- Zr2WS6 (C2/m), S migration by the vacancy mechanism, path: the easiest: ML-r²SCAN+rVV10 on a learned potential's paths migration barrier 1.24 eV
- Co (Fm-3m), dilute Ga solute: ML-r²SCAN heat of solution from its element -0.52 eV
- SrN<sub>8</sub>O<sub>4</sub>F<sub>4</sub>·4H<sub>2</sub>O (P-1): ML-r²SCAN and r²SCAN+rVV10 static permittivity 5.29
- CaNaSbAs<sub>2</sub>O<sub>9</sub> (C2/m): ML-r²SCAN mean electron mass 0.51 m_e
- Fm-3m Ag(100) on Pm-3m AuZn(111), fit 4: ML-r²SCAN+rVV10 (remark: this method failed a lab check) work of separation 2.14 J/m²
- HfTi4In5 (P4/mmm): ML-r²SCAN plasma frequency 3.19 eV
- monolayer Sb2Te3 on As(0001): ML-r²SCAN+rVV10 unrelaxed work of separation 0.29 J/m²
- F-43m CdSe(100) on P21/m TaS3(10-1): ML-r²SCAN+rVV10 (remark: this method failed a lab check) work of separation 0.28 J/m²
- Fe<sub>2</sub>Mn<sub>2</sub>O<sub>7</sub> (P-1): ML-r²SCAN+U mean electron mass 3.0 m_e
- BaLiSb (331) surface (F-43m): ML-PBEsol surface energy 0.49 J/m2
- SnNi<sub>3</sub>Ge<sub>2</sub> (P6/mmm): ML-r²SCAN phonon-limited resistivity at 300 K 10.4 μΩ cm
- Ni3Si on 6H-SiC(0001): ML-r²SCAN interface energy 1.54 J/m²
- fcc Sc, dilute Zn solute: ML-r²SCAN heat of solution from its element -0.47 eV
- Ge<sub>11</sub>Si<sub>18</sub>As<sub>3</sub> (P1): ML-r²SCAN energy of formation 0.06 eV/atom
- LiF (P6<sub>3</sub>mc): ML-r²SCAN electronic permittivity by r2SCAN 1.87
- amorphous SiO<sub>2</sub>–HfO<sub>2</sub> dielectric stack incorporating a layer of Ti–Ag–O with cation fractions of 75% Ti and 25% Ag: ML-r²SCAN (remark: a learned potential made the glass; this method failed a lab check; the HfO2 is largely crystalline) threshold shift -0.377 V